crystal  space group  case  method  surface energy [J/m²]
V2Cd2Ni3N3F5  P-1  (11-2) surface  ML-r2SCAN+rVV10  0.82